Surrogate-model predictions

Crystal  Space group  System  Method  Binding energy for EF at midgap (> 0 is attractive) [eV]
HfO2  Pca21  Si on Hf's site next to interstitial N  ML-estimated HSE06  1.13